## Y4ZrSb5 in I4/m
ML-r²SCAN+rVV10 results
width of hyperbolic range: 0.000 eV

## MAX-phase V2GaC
ML-r²SCAN results
width of hyperbolic range: 0.000 eV